This document contains no calculations or measurements, only machine-learned estimates of what each named method would give. Some random noise has been added.

For the separation energy per unit area (after relaxation, impurity kept on the side that minimizes the energy) of an overlayer of CoAl(110) on WSi-terminated W5Si3-structured W5Si3(110) with 2.2 S atoms per square nanometre at the buried interface (remark: not checked against measurements), estimated r²SCAN yields about 2.64 J/m².
In this work, the film-substrate work of separation (including relaxation, with the impurity remaining on the surface where it is more stable) for Ir(111) on A-type sesquioxide-structured La2O3(0001) with 7.5 atoms of C per square nanometre where the two meet (remark: not checked against measurements) at the estimated r²SCAN level is about 1.33 J/m².
If you need the work of adhesion (energy per area to part the interface into relaxed surfaces, leaving the impurity where the energy is lower) for the interface between Zn(0001) and ζ-Fe2N-structured W2C(101) containing 4.7 atoms/nm² of B (remark: not checked against measurements), estimated r²SCAN gives 1.0 J/m².
Question: For Ba(110) on rock salt-structured MgO(001) with 1.9 N atoms per square nanometre between them (remark: this method failed a lab check: a work of adhesion's change between two substrates), what is the relaxed work of separation (impurity left on the energetically preferred surface) in estimated r2SCAN+rVV10? Answer: 0.3 J/m².
As for the W(110)/rock salt-structured MgO(001) junction incorporating 11.4 atoms of N per square nanometre (remark: not checked against measurements), the relaxed film-substrate work of separation with estimated r²SCAN comes out at 0.5 J/m².
When Zn(0001) deposited over P at a coverage of 1/4 ML on rhombohedral trifluoride-structured AlF3(11-20) (remark: this method failed a lab check: a work of adhesion's change between two substrates) is treated with estimated r2SCAN+rVV10, the separation energy per unit area (after relaxation, impurity kept on the side that minimizes the energy) is 0.3 J/m².
The value we adopt for the estimated r2SCAN+rVV10 work of separation of the Sn(100)/delafossite-structured PdCoO2(01-12) stack with O at a dose of 1.4e15 cm^-2 between the layers (remark: this method has passed no lab check, and failed one on pairs that react) is 1.1 J/m².
The estimated r2SCAN+rVV10 work of separation (relaxed, with the impurity staying on whichever surface gives the lower energy) for a film of Mo(110) on FeSi-structured CoSi(110) with 11.1 atoms/nm² of Mn at the interface (remark: this method has passed no lab check, and failed one on pairs that react) is about 5.15 J/m².
In the case of Au(001)/MnP-structured NiSi(011) with 1.3e15 P atoms per square centimetre between film and substrate (remark: this method has passed no lab check, and failed one on pairs that react), the work of adhesion (energy per area to part the interface into relaxed surfaces, leaving the impurity where the energy is lower) from estimated r2SCAN+rVV10 is 1.3 J/m².
What does estimated r²SCAN give for the relaxed separation work (lower of the values for leaving the impurity on the film or on the substrate) of the Rh(001)/spinel-structured ZnAl2O4(001) boundary decorated with 9.2e14 H atoms per square centimetre (remark: not checked against measurements)? about 0.7 J/m².
In the estimated r2SCAN+rVV10 description of W(110) on rhombohedral perovskite-structured LaAlO3(10-14) with N impurities at 1.2e15 cm⁻² between them (remark: this method failed a lab check: a work of adhesion's change between two substrates), the work of adhesion (energy per area to part the interface into relaxed surfaces, leaving the impurity where the energy is lower) is 1.0 J/m².
The estimated r2SCAN+rVV10 functional places the work of separation for the Bi(0001)/bixbyite-structured Sc2O3(110) interface with B at 3.7 atoms per nm² (remark: this method failed a lab check: a work of adhesion's change between two substrates) at 0.4 J/m².
The entry for an interface holding 8.6 F atoms per square nanometre between Ni(111) and Ta-terminated TaN(0001) (ε-TaN type) (remark: not checked against measurements) records the estimated r²SCAN relaxed film-substrate work of separation as 0.6 J/m².
Estimated r²SCAN relaxed work of separation (impurity left on the energetically preferred surface) for the Rh(111)-on-delafossite-structured PtCoO2(01-12) interface carrying a sheet density of 7.2e14 Si atoms per cm² (remark: not checked against measurements): 2.3 J/m².
For Ta(110) on scheelite-structured LiYF4(101) with 10.9 atoms of B per square nanometre where the two meet (remark: this method failed a lab check: a work of adhesion's change between two substrates), the relaxed work of separation (cost per unit area of detaching the film, with the impurity on the more favourable face) expected from estimated r2SCAN+rVV10 is 0.8 J/m².
In the case of Ni(001)/B-type pentoxide-structured Nb2O5(110) with an amount of N equivalent to 2/3 ML between film and substrate (remark: this method failed a lab check: a work of adhesion's change between two substrates), the relaxed work of separation (cost per unit area of detaching the film, with the impurity on the more favourable face) from estimated r2SCAN+rVV10 is 0.1 J/m².
